These calculated values have been blurred a little, so none is exact

| compound | case | theory | remark | result |
|---|---|---|---|---|
| α-Al2O3 | Ti on Al's site next to interstitial H | approximate HSE06 | - | reaction energy gain for Ti_Al(0) + H_i(+1) → Ti_Al–H_i(+1) 0.44 eV |
| rutile GeO2 | F substituting for O paired with a H interstitial | approximate HSE06 | at or just beyond a band edge in HSE06 | thermodynamic charge transition level (+2/0) from the valence band 3.33 eV |